# Estimates from a network trained on simulations for real and hypothetical materials (not first-principles results)

When a film of trigonal MgBe<sub>2</sub>N<sub>2</sub>(0001) on tetragonal KInTe<sub>2</sub>(211) is calculated with ML-r²SCAN+rVV10 (remark: this method failed a lab check), the interface separation energy is 0.32 J/m2.

We ran ML-r²SCAN+rVV10 on a film of hexagonal Ru(0001) on GaVO<sub>4</sub>(0001) [P3<sub>1</sub>21] (remark: this method failed a lab check) and found that its interface separation energy is 1.69 J/m2.

When a film of tetragonal TaO<sub>2</sub>(100) on tetragonal CdAs<sub>2</sub>(110) is calculated with ML-r²SCAN+rVV10 (remark: this method failed a lab check), the interface separation energy is 0.67 J/m2.

When a film of trigonal ThCu<sub>2</sub>P<sub>2</sub>(0001) on bcc Mo(100) is calculated with ML-r²SCAN+rVV10 (remark: this method failed a lab check), the interface separation energy is 3.15 J/m2.